Surrogate-model predictions (not calculations):

ML-r2SCAN meta-GGA run on a-ZrO2–Cd3Tc interface (remark: a learned potential made the glass) finished: work of separation with slabs frozen at the interface geometry = 0.6 J/m^2
ML-r2SCAN+rVV10 run on Mn3Si2Se6 in P-31c finished: hole effective mass = 1.0 m0